Estimates, from a fitted model

# ML-estimated band gap [eV]; ML-estimated thermal conductivity κ [W/m·K]; ML-estimated bulk modulus [GPa]
(CH$_4$)$_2$PdCl$_4$ | 3.1 1.34 10
Nb$_{1.8}$Cu$_{1.2}$AsS$_4$ | 0.9 2.00 90
Ag$_4$SbSe$_4$ | 1.5 0.212 28
RbB5PbO9 | 3.1 2.40 43
Sr$_2$V$_3$Se$_5$N$_{18}$ | 2.0 1.73 27
VK$_{0.99}$Cs$_{0.01}$I$_2$O$_8$ | 2.5 1.01 28
RbInS$_8$Te$_3$ | 1.9 0.75 19
cesium praseodymium silver oxide CsPr$_2$Ag$_3$O$_5$ | 2.8 1.30 72
Ti$_{0.4}$Ge$_{0.6}$O$_2$ | 3.4 6.7 150
germanium diphosphide | 1.5 13.1 42
AlAsS$_4$ | 2.7 2.80 19
TiTeSeO$_7$ | 3.3 1.90 47
Ca$_2$As$_2$Se$_3$O$_2$ | 1.8 1.34 39
Al$_{0.45}$Cd$_{0.55}$Sb$_{0.6}$Te$_{0.4}$ | 1.6 2.93 50
Ba$_2$CdNa$_2$(TeO)$_2$ | 2.4 1.22 39
Nd(InSe2)3 | 1.0 0.65 50